Rough figures, taken from calculations and perturbed at random

formula; symmetry; case; theory; remark; result
InGaZnO4; P2/m, #10; Zn–Ga complex (ZnGa–GaZn), ordered arrangement of the alloy atoms; approximate HSE06; -; E_bind (Ga_Zn^+ + Zn_Ga^- → (Ga_Zn-Zn_Ga)^0, energy cost of separating the pair) 0.74 eV
α-Al2O3; R-3c; Ga on Al's site next to Ge on Al's site; approximate HSE06; -; ε(-/+) − E_v 4.95 eV
alpha-quartz SiO2; -; Sn–P complex (SnSi–PSi); approximate HSE06; -; E_bind (P_Si^+ + Sn_Si^0 → (P_Si-Sn_Si)^+, energy cost of separating the pair) -0.06 eV
Ir; Fm-3m; Ti migration by the vacancy mechanism, fcc, on Ir's site, paired with a vacancy of Ir; approximate r2SCAN; -; 3D migration barrier 3.24 eV
zinc-blende ZnS; F-43m, #216; sulfur divacancy (VS–VS); approximate HSE06; -; E_bind (V_S^0 + V_S^0 → (V_S-V_S)^0, energy cost of separating the pair) 0.23 eV
HfSiO4; I41/amd; Al on Si's site next to Y on Hf's site; approximate HSE06; the host may rearrange around Al_Si–Y_Hf(+1); E_bind (Al_Si^+ + Y_Hf^0 → (Al_Si-Y_Hf)^+, energy cost of separating the pair) 0.81 eV
garnet Y3Al5O12; -; migration of the Zr interstitial, q = +4; approximate r2SCAN; In r2SCAN a form with the displaced host atom further from the guest, or the host further rearranged, lies up to 0.2 eV below the lowest compact form; 3D migration barrier 1.79 eV
wurtzite AlN; -; substitutional S on the N site (SN); approximate HSE06; -; ε(0/+) − E_v 5.39 eV